Formula	Symmetry	Theory	Remark	Estimated band gap [eV]
InSn2As	I-42d, tetragonal	ML-hybrid DFT (HSE06)	-	0.00
Cd3In2Te6	R3, rhombohedral	ML-DD-RSH-CAM with spin-orbit coupling	-	1.61
Pb31FeSe32	Pm-3m, cubic	ML-hybrid DFT (HSE06)	-	0.66
BaNbF7	Pa-3	ML-hybrid DFT (HSE06)	-	6.98
Sr4Bi2TeAs2S5	P2_12_12_1, orthorhombic	ML-G0W0 with spin-orbit coupling	-	1.44
BeMg3B4Sb4S4	Pm	ML-hybrid DFT (HSE06)	-	1.26
HfZrIr2Sb2	Pm, monoclinic	ML-evGW0	-	1.53
MgSeTe	R3m	ML-HSE06+D3	-	0.42
CaAg6O8	Fm-3m, cubic	ML-hybrid DFT (HSE06)	-	0.00
K4BaCd3F12	Im-3m, cubic	ML-hybrid DFT (HSE06)	-	5.43
Cu2CClF9	P2_1/c, monoclinic	ML-hybrid DFT (HSE06)	-	3.02
BePtTeO6	P-31c, trigonal	ML-GW (G0W0@r2SCAN)	-	3.61
Li3TaSe4	P-43m	ML-DD-r2SCANH with spin-orbit coupling	-	4.72
K2SiTe4	P2_1/c, monoclinic	ML-HSEsol	-	2.04
LiSm2YTe5	P2/c, monoclinic	ML-DD-r2SCANH with spin-orbit coupling	4f levels left out	1.26
Be2SiON2	I-4m2, tetragonal	ML-DD-r2SCANH with spin-orbit coupling	-	6.77
Nb3Al3N	Fd-3m, cubic	ML-hybrid DFT (HSE06)	-	0.00
NpBr4H	I4/m	ML-hybrid DFT (HSE06)	-	2.77
LiCaFeF6	P-31c, trigonal	ML-hybrid DFT (HSE06)	-	5.39
Ho(SO3)F	P2_1/c, monoclinic	ML-hybrid DFT (HSE06)	4f levels left out	6.36
Zr5PtGa2	P-3m1	ML-hybrid DFT (HSE06)	-	0.00
Rb4Np3Pa3Se16	C2/c, monoclinic	ML-hybrid DFT (HSE06)	-	1.22
InGa6Fe3N10	Cm, monoclinic	ML-DD-r2SCANH with spin-orbit coupling	-	2.34
LuHTe	P-6m2, hexagonal	ML-hybrid DFT (HSE06)	-	1.92
MgInAlO4	P-1, triclinic	ML-hybrid DFT (HSE06)	-	4.31
AlGe2As	I-42d	ML-hybrid DFT (HSE06)	-	1.07
BaSrSiZrO6	F-43m	ML-G0W0 with spin-orbit coupling	-	6.00
Cs2EuAgBr6	Fm-3m, cubic	ML-hybrid DFT (HSE06)	-	0.53
AlCuTe2Pb2S2	P-1, triclinic	ML-HSE06+D3	-	1.37
Ca3Hf2Cu4Sb6	R3m	ML-hybrid DFT (HSE06)	-	0.00
Sr3TiTa4O15	Pc	ML-hybrid DFT (HSE06)	-	3.98
Ag2MgSiSe4	I-4, tetragonal	ML-hybrid DFT (HSE06)	-	2.21